Surrogate-model predictions for real and hypothetical materials

[ML-r²SCAN+rVV10] CaMnSe2 in P21/c: splitting between the top valence band and the next same-spin band = 0.01 eV
[ML-r²SCAN+U] orthorhombic BaNdCrO4 (barium neodymium chromium oxide) in Pnma: splitting between the top valence band and the next same-spin band = 0.00 eV
[ML-r²SCAN+rVV10] tetragonal Rb2OsCl6 (rubidium osmium chloride) in I4/mmm: splitting between the top valence band and the next same-spin band = 0.67 eV
[ML-r²SCAN] orthorhombic SrMg8Cu4Si2O17 in Pnma: splitting between the top valence band and the next same-spin band = 0.00 eV
[ML-r²SCAN+rVV10] monoclinic K3USn2Se6 (potassium uranium tin selenide) in C2/m: splitting between the top valence band and the next same-spin band = 0.15 eV
[ML-r²SCAN+rVV10] cubic (PH4)2RuBr6 in Fm-3m: splitting between the top valence band and the next same-spin band = 0.08 eV
[ML-r²SCAN+U] monoclinic CuScTi11O24 (copper scandium titanium oxide) in P21/m: splitting between the top valence band and the next same-spin band = 0.03 eV
[ML-r²SCAN+U+rVV10] rhombohedral CsTl2CrBr6 (cesium thallium chromium bromide) in R-3: splitting between the top valence band and the next same-spin band = 0.03 eV
[ML-r²SCAN+rVV10] rhombohedral NdPuAgH4Br9 in R-3m: splitting between the top valence band and the next same-spin band = 0.02 eV
[ML-r²SCAN+U] Mn2Fe3F13 in P1: splitting between the top valence band and the next same-spin band = 0.20 eV
[ML-r²SCAN+rVV10] Cr2O2ICl in Pmm2: splitting between the top valence band and the next same-spin band = 0.30 eV
[ML-r²SCAN+U] Sr10Co2Fe3Mo5S30 in P-1: splitting between the top valence band and the next same-spin band = 0.03 eV
[ML-r²SCAN+U] Pb3TiMo2O9 in C2: splitting between the top valence band and the next same-spin band = 0.08 eV
[ML-r²SCAN+U] La2Al3Ni5C12F18 in P1: splitting between the top valence band and the next same-spin band = 0.30 eV
[ML-r²SCAN] monoclinic NiRhF5 (nickel rhodium fluoride) in C2/c: splitting between the top valence band and the next same-spin band = 0.04 eV
[ML-r²SCAN+U+rVV10] monoclinic Rb2CuMoCl6 (rubidium copper molybdenum chloride) in Cc: splitting between the top valence band and the next same-spin band = 0.02 eV